Throughout this document, values are a machine-learned model's estimates of what the named functional would produce, not calculations or measurements. Some random noise has been added.

Method: ML-predicted r2SCAN; property: minimum segregation energy (interface minus semiconductor interior, at the most favourable site); structure: substitutional Al on the Si site at the interface of Ir on SiGe(110) (remark: an idealized interface); value: about -1.4 eV.
The ML-predicted HSE06 value of the binding energy for the defect formed when the O vacancy captures interstitial Au in Cu2O (remark: all defects neutral) is 2.14 eV.
The work of separation after relaxation for In(101) deposited over 5.2 O atoms per square nanometre on CrB-type NbB(010) (remark: this method has passed no lab check, and failed one on pairs that react), according to ML-predicted r2SCAN+rVV10, is 1.88 J/m².
For the pair binding energy for the Ru interstitial next to Zr at an interstitial site in silicon (remark: all defects neutral), the ML-predicted HSE06 value is 1.1 eV.
The ML-predicted HSE06 result for the total complex binding energy (summed formation energies of the neutral constituents minus that of the neutral cluster) of a cluster of two Te and two Mg substituted next to a vacancy in Ge is 7.1 eV.
If ML-predicted r2SCAN is used for As occupying one Si site located at the SiGe(110)/YSb boundary (remark: an idealized interface), the resulting best-site segregation energy (interface minus semiconductor interior) is -1.6 eV.
The value we adopt for the ML-predicted r2SCAN+rVV10 relaxed separation work (lower of the values for leaving the impurity on the film or on the substrate) of the Pd(001)/β-silicon nitride-type Si3N4(0001) junction incorporating P at a coverage of 0.60 ML (remark: this method failed its lab check) is about 1.3 J/m2.
For the nearest-neighbour pair of the V_Zr defect and one Bi atom in place of a host Hf atom in HfZrO4 (Pc), the pair binding energy (neutral charge states, negative if unbound) at the ML-predicted HSE06 level of theory is 3.2 eV.
What does ML-predicted r2SCAN give for the dopant segregation energy of Ru at an interstitial site at the plane of contact between TaRu (relaxed from COD 1523017) and Si(111) (remark: an idealized interface)? -2.6 eV.
The segregation energy (negative when the best interface site is more stable than a site inside the semiconductor) obtained with ML-predicted r2SCAN for Sc on Ge(111) with a single Mn interstitial at the interface (remark: an idealized interface) is -2.9 eV.
